orthorhombic ordered NiGe0.5Si1.5 [No. 20] / ML-r2SCAN / longitudinal sound speed 6.95 km/s
tetragonal magnesium cadmium zinc sulfide (Mg2CdZn2S5) [No. 119] / ML-r2SCAN+rVV10 / longitudinal sound speed 5.31 km/s
triclinic Hf6Sc5ZnSi8C [No. 1] / ML-r2SCAN / longitudinal sound speed 5.81 km/s
monoclinic La6Bi2Te3S [No. 12] / ML-r2SCAN+rVV10 / longitudinal sound speed 3.84 km/s
orthorhombic Hf3Al intermetallic [No. 62] / ML-r2SCAN / longitudinal sound speed 4.12 km/s
RuNi4Zn5 [P4/mmm] / ML-r2SCAN / longitudinal sound speed 5.40 km/s
triclinic NbPdPtAl intermetallic [No. 2] / ML-r2SCAN / longitudinal sound speed 5.10 km/s
AlSiTe3 [P-31m] / ML-r2SCAN+rVV10 / longitudinal sound speed 3.28 km/s
orthorhombic strontium bismuth selenide (Sr3Bi2Se) [No. 63] / ML-r2SCAN+rVV10 / longitudinal sound speed 3.31 km/s
trigonal titanium aluminum nickel germanide (Ti16Al3Ni4Ge9) [No. 150] / ML-r2SCAN / longitudinal sound speed 6.42 km/s
orthorhombic praseodymium iron boride (PrFeB4) [No. 55] / ML-r2SCAN / longitudinal sound speed 7.85 km/s
orthorhombic strontium thulium sulfide (SrTm2S4) [No. 62] / ML-r2SCAN / longitudinal sound speed 4.63 km/s
cubic cobalt palladium antimonide (Co3Pd20Sb6) [No. 225] / ML-r2SCAN / longitudinal sound speed 4.36 km/s
tetragonal yttrium platinum nickel selenide (YPtNiSe2) [No. 107] / ML-r2SCAN / longitudinal sound speed 4.02 km/s
hexagonal palladium phosphide (Pd3P) [No. 182] / ML-r2SCAN / longitudinal sound speed 4.73 km/s
Ca2Ni6P3 [P-62m] / ML-r2SCAN / longitudinal sound speed 6.27 km/s
EuLaO3 [Pnma] / ML-r2SCAN / longitudinal sound speed 5.30 km/s
tetragonal Sc12Sb3Zn [No. 123] / ML-r2SCAN / longitudinal sound speed 5.30 km/s
orthorhombic Zr3GaTi intermetallic [No. 63] / ML-r2SCAN / longitudinal sound speed 5.11 km/s
ZrVGa4 [F-43m] / ML-r2SCAN / longitudinal sound speed 5.44 km/s
Ti5InC4 [Cmmm] / ML-r2SCAN / longitudinal sound speed 8.17 km/s
trigonal platinum indium telluride (Pt2InTe3) [No. 164] / ML-r2SCAN / longitudinal sound speed 2.98 km/s
Mn4AgIrPt5 [Cmcm] / ML-r2SCAN / longitudinal sound speed 4.45 km/s
orthorhombic TlGeI3 [No. 62] / ML-r2SCAN+rVV10 / longitudinal sound speed 2.37 km/s